Values estimated by a neural network for possibly hypothetical materials:

ML-DFT (r2SCAN) run on Li3BeSnP9 [R32], (0001) surface, from the bulk band edges finished: CBM depth below vacuum = 3.6 eV
ML-DFT (r2SCAN) run on NdSc4CrGa4O15 [P4/nmm, No. 129], (103) slab, from the bulk band edges (remark: 4f levels left out) finished: CBM depth below vacuum = 2.6 eV
ML-r²SCAN+rVV10 run on AgMg2AlSe4 (silver magnesium aluminum selenide) [I-42m, No. 121], (110) slab, from the bulk band edges finished: CBM depth below vacuum = 3.8 eV
ML-r²SCAN+U run on CoCr2O4 (cobalt chromite) [Fd-3m, No. 227], (100) slab, from the bulk band edges finished: CBM depth below vacuum = 2.5 eV
ML-hybrid DFT (HSE06) run on BaGaON [Pca21, No. 29], (130) slab, from the bulk band edges finished: CBM depth below vacuum = 0.7 eV
ML-r²SCAN+rVV10 run on Sr8Sn7TeSe2O14 [P21/c, No. 14], (100) slab, from the bulk band edges finished: CBM depth below vacuum = 3.0 eV
ML-DFT (r2SCAN) run on La4Mo3O12 (lanthanum molybdenum oxide) [Ibam, No. 72], (101) slab, from the bulk band edges finished: CBM depth below vacuum = 2.9 eV
ML-DFT (r2SCAN) run on SrW2O6 (strontium tungsten oxide) [C2/m, No. 12], (001) slab, from the bulk band edges finished: CBM depth below vacuum = 1.1 eV
ML-hybrid DFT (HSE06) run on SmNaS2 (samarium sodium sulfide) [P21/c, No. 14], (112) slab, from the bulk band edges (remark: 4f levels left out) finished: CBM depth below vacuum = 2.6 eV
ML-DFT (r2SCAN) run on Dy2MgGe4O12 [P-1, No. 2], (110) slab, from the bulk band edges (remark: 4f levels left out) finished: CBM depth below vacuum = 3.4 eV
ML-r²SCAN+rVV10 run on BaSc2Se4 [Pnma], (101) surface, from the bulk band edges finished: CBM depth below vacuum = 4.4 eV
ML-hybrid DFT (HSE06) run on CaBF5 [P21/c, No. 14], (10-4) slab, from the bulk band edges finished: CBM depth below vacuum = 0.8 eV